Q: What does ML-DFT-r2SCAN give for CaMg$_2$Al$_2$Zn$_4$Ga$_6$ in Pm?
A: The ΔH$_f$ is -0.1 eV atom⁻¹.

Task: estimate the ML-r2SCAN on a learned potential's paths result for vacancy-mediated Si self-diffusion in Ag$_2$BeSiO$_4$ in I-4 (ion charge: 2, path: the easiest).
Answer: diffusion barrier 2.3 eV

Q: What does ML-DFT-r2SCAN give for amorphous Hf53P37Si5La5 oxide (remark: a learned potential made the glass)?
A: The static dielectric constant ε$_0$ is 10.

Q: What does ML-r2SCAN+rVV10, quasi-harmonic to first order give for VCrCo$_2$ in Fm-3m?
A: The r2SCAN-calculated average linear thermal expansivity at T = 300 K is 8 10⁻⁶/K.

Q: What does ML-r2SCAN+rVV10 give for single-layer BiOI in contact with Sn(100)?
A: The ideal work of separation (unrelaxed) is 0.3 J/m2.

Task: estimate the ML-DFT-r2SCAN result for cubic Fr2RbInF6 in Fm-3m, No. 225.
Answer: average electron effective mass 0.5 mₑ

Q: What does ML-DFT-r2SCAN give for La$_2$Fe$_{11}$Sn$_9$ in Pm-3m?
A: The bulk elastic modulus is 89 GPa.

Task: estimate the ML-DFT-r2SCAN result for crystalline Zr$_3$TaN$_4$/SiO$_2$ (remark: a learned potential made the glass).
Answer: work of separation W$_{sep}$ without relaxation 0.5 J/m2

Q: What does ML-HSE06 + SOC give for InAs$_{1-x}$P$_x$ (x = 0.6875)/InAs$_{1-x}$P$_x$ (x = 0.5625), (001) orientation, at the in-plane lattice constant of In$_{0.375}$Al$_{0.625}$Sb (remark: this method failed a lab check)?
A: The VBM of InAs$_{0.3125}$P$_{0.6875}$ relative to InAs$_{0.4375}$P$_{0.5625}$ is 0.0 eV.

Q: What does ML-DFT-r2SCAN give for a Pd$_2$Ga/diamond(100) Schottky junction?
A: The interface energy E$_{int}$ is 4.7 J/m2.

Q: What does ML-r2SCAN+rVV10 give for bilayer SnHf2S6 (remark: this method failed a lab check)?
A: The reversible work of separation per unit interface area is 0.26 J/m2.

Q: What does ML-r2SCAN+rVV10 give for glassy B-Si-Ca-O (cation ratio B:Si:Ca = 54:29:17) (remark: a learned potential made the glass)?
A: The per-atom formation energy is -2.8 eV atom⁻¹.

Task: estimate the ML model of a dielectric-dependent hybrid + SOC result for SrSnO$_3$/NaSbO$_3$, (001) orientation, at the in-plane lattice constant of SrTiO$_3$ (remark: this method failed a lab check).
Answer: VBM of SrSnO$_3$ relative to NaSbO$_3$ 0.1 eV

Task: estimate the ML-r2SCAN with HSE06's shift result for amorphous Si80B16Al4 oxide (remark: a learned potential made the glass; this method failed a lab check).
Answer: predicted Tauc band gap 8.0 eV

Task: estimate the ML-DFT-r2SCAN result for CaPuSc$_2$Se$_4$ in P2/m.
Answer: bulk elastic modulus 69 GPa

Q: What does ML-DFT-r2SCAN give for Nb$_3$Lu/Al$_2$O$_3$, with 4.5 O/nm² at the interface (remark: a learned potential made the glass; this method failed a lab check)?
A: The EWF is 3.6 eV.